Estimates from a network trained on simulations for possibly hypothetical materials

Calculations on an isolated Nb solute atom in Ti [P6_3/mmc] with ML-r2SCAN yield a solution energy relative to the elemental solute of 0.4 eV.